{"compound": "amorphous Sb34S55Se11", "method": "ML-r2SCAN+D3", "remark": "a learned potential made the glass", "predicted electronic gap not counting tail states [eV]": 1.4}